Estimated by a model fitted to DFT

[ML-estimated r2SCAN+rVV10] cubic CoAl(111)/hexagonal Ti₂InN(0001) stack: work of separation = 5.07 J/m²
[ML-estimated r2SCAN+rVV10] cubic GeTe(100)/delafossite CuCrO₂(11̄02) stack: work of separation = 0.71 J/m²
[ML-estimated r2SCAN+rVV10] orthorhombic YGe(001)/tetragonal AuI(001) stack (remark: this method failed a lab check: work of separation): work of separation = 0.71 J/m²
[ML-estimated r2SCAN+rVV10] orthorhombic BiInO₃(010)/cubic BaSnO₃(100) stack: work of separation = 1.45 J/m²
[ML-estimated r2SCAN+rVV10] cubic BaNbO₃(100)/α-W(110) stack: work of separation = 2.53 J/m²
[ML-estimated r2SCAN+rVV10] tetragonal MgH₂(110)/proustite Ag₃AsS₃(112̄0) stack: work of separation = 0.96 J/m²
[ML-estimated r2SCAN+rVV10] rhombohedral KYS₂(0001)/hexagonal InGaO₃(0001) stack: work of separation = 0.78 J/m²
[ML-estimated r2SCAN+rVV10] I4/mmm Sr2TiO4(110) on I-42d AgAlSe2(110): work of separation = 0.64 J/m²
[ML-estimated r2SCAN+rVV10] Pm-3m HoTl(110) on P-3m1 Rb2PtC2(10-10) (remark: this method failed a lab check: work of separation): work of separation = 0.45 J/m²
[ML-estimated r2SCAN+rVV10] Pm-3m ScPd3(100) on P63/mmc LaSeF(10-10) (remark: this method failed a lab check: work of separation): work of separation = 0.79 J/m²
[ML-estimated r2SCAN+rVV10] pyrochlore Bi₂Ir₂O₇(111)/cubic BaF₂(111) stack (remark: this method failed a lab check: work of separation): work of separation = 0.85 J/m²
[ML-estimated r2SCAN+rVV10] Fm-3m Xe(110) on Pnma NaMgF3(001): work of separation = 0.15 J/m²
[ML-estimated r2SCAN+rVV10] cubic PtAl(100)/cubic YMg(110) stack: work of separation = 2.71 J/m²
[ML-estimated r2SCAN+rVV10] marcasite-type OsSb₂(010)/monoclinic HgCdO₂(010) stack: work of separation = 0.81 J/m²
[ML-estimated r2SCAN+rVV10] bcc Mo(110)/monoclinic YTaO₄(010) stack (remark: this method failed a lab check: work of separation): work of separation = 1.49 J/m²
[ML-estimated r2SCAN+rVV10] cubic Ta₃Al₂C(110)/cubic GaAs(110) stack (remark: this method failed a lab check: work of separation): work of separation = 2.15 J/m²